A fitted model's guesses for possibly hypothetical materials (not calculations)

## C2/m In2Ge2O7(010) on Fm-3m Al(110)
ML-r²SCAN+rVV10 results
remark: this method failed a lab check
interface separation energy: 2.40 J/m²

## Ti2N on GaN(000-1)
ML-DFT (r2SCAN) results
interfacial energy σ: -0.05 J/m²

## K3AuTe2 (#167)
ML-DFT (r2SCAN) results
ε∞ (r2SCAN): 3.79

## a-Ge28Se66S6
ML-r²SCAN+rVV10 results
remark: a learned potential made the glass
energy of formation from the elements: -0.17 eV/atom

## CoBe2Si3 (#108), Si–Co exchange defect, charge: 0
ML-DFT (r2SCAN) results
formation energy of a close antisite pair: 2.16 eV

## C8H4Br3V (#14), Va_{Br}
ML-hybrid DFT (HSE06) results
remark: further charges may be stable
ε(0/-) − Ev: 2.59 eV

## rocksalt CrS
ML-DFT (PBEsol) results
room-temperature resistivity: 39.3 micro-ohm cm

## (221) SrPdSi surface (#198)
ML-DFT (r2SCAN) results
surface energy per unit area: 1.12 J/m²

## LaZn5 contact to CdTe(001)
ML-DFT (r2SCAN) results
interfacial energy σ: -0.18 J/m²

## ZnGeO3 (#167), Vac_{O}
ML-DD-RSH-CAM results
remark: further charges may be stable
ε(+/0) − Ev: 4.03 eV

## Ba2CaTe3 (Immm)
ML-hybrid DFT (HSE06) results
electronic dielectric constant: 5.45

## (107) BaPb2Se3 surface (#71)
ML-r²SCAN+rVV10 results
IP: 4.55 eV